Predictions of a model fitted to DFT for possibly hypothetical materials (not first-principles results).

Crystal  Space group  Functional  Remark  Highest zone-center phonon [cm⁻¹]
Tb4Zr2Sc2TeSe12  R-3m  ML-HSE06+D3  without LO-TO splitting  272
C8H7KS2  P2_1/c  ML-r2SCAN+rVV10  without LO-TO splitting  3163
CrRhF6  R-3  ML-DFT (r2SCAN)  without LO-TO splitting  599
Zr7VMo8O32  C2  ML-r2SCAN+U  without LO-TO splitting  769
Nb2NiS6  C2/m  ML-DFT (r2SCAN)  without LO-TO splitting  411
HgMnTe3O12  R-3  ML-r2SCAN+U  without LO-TO splitting  807
La4Zr3O12  P-4  ML-r2SCANh  without LO-TO splitting  673
ZnTlGaSe4  I-4  ML-r2SCAN+rVV10  without LO-TO splitting  247
YCu3(OH)6I3  P-3m1  ML-DFT (r2SCAN)  without LO-TO splitting  3575
CuBeGePN4  I-4  ML-DFT (r2SCAN)  without LO-TO splitting  946
BaMn2FeSi2O9  C2  ML-r2SCAN+U  without LO-TO splitting  1004
Ti14VCo  I-4m2  ML-DFT (r2SCAN)  without LO-TO splitting  293
BaTiOF4  Pbcm  ML-DFT (r2SCAN)  without LO-TO splitting  835
Nb7Cu8Si7Ni  Pnma  ML-DFT (r2SCAN)  without LO-TO splitting  420
Ca3RuInP4  Cm  ML-DFT (r2SCAN)  without LO-TO splitting  376
TaTi7  Im-3m  ML-DFT (r2SCAN)  without LO-TO splitting  245
Sr4As2Se  Fd-3m  ML-r2SCAN+rVV10  without LO-TO splitting  196
Sr2Mg3O5  Cmmm  ML-DFT (r2SCAN)  without LO-TO splitting  633
GdTl4SbP2S10  P1  ML-r2SCAN+rVV10  without LO-TO splitting  557
CaO2  C2/m  ML-r2SCAN+U+rVV10  without LO-TO splitting  931
CaYAl3O7  P2_1  ML-DFT (r2SCAN)  without LO-TO splitting  922
Ba7H12F2  P-6  ML-DFT (r2SCAN)  without LO-TO splitting  986
SnICl  Pmmn  ML-DFT (r2SCAN)  without LO-TO splitting  195
YbZn2Ge2  P-3m1  ML-DFT (r2SCAN)  without LO-TO splitting  206